Values estimated by a neural network for real and hypothetical materials

InAs4Se13 (space group P1) was studied in ML-DFT (r2SCAN), where its formation energy equals -0.10 eV/atom.

La3Mg6Al8Ag4 (space group P4mm) was studied in ML-DFT (r2SCAN), where its formation energy equals -0.29 eV/atom.